Estimated by a model fitted to DFT

* monoclinic HfO2 (P21/c), Al_Hf-Cu_i pair: surrogate HSE06 (remark: shallow levels aren't counted) transition level above valence band (+2/+1) 0.81 eV
* bixbyite In2O3, Lu on the In site beside a Be_In substitution: ML-predicted HSE06 binding energy with the Fermi level at mid-gap 0.14 eV
* diamond cubic Si, As_Si-Mn_i pair: surrogate HSE06 (remark: shallow levels aren't counted) location of ε(+1/0) above the valence band edge 0.86 eV
* 4H-SiC, S_C-V_C pair in charge state 0: estimated r2SCAN migration energy 3.62 eV